At 300 K, Cs3Mn2Cl7 has an ML-estimated elastic stiffness constant C13 of 7.1 GPa.

At 300 K, Al0.87B0.13N has an ML-estimated band gap of 5.80 electronvolts.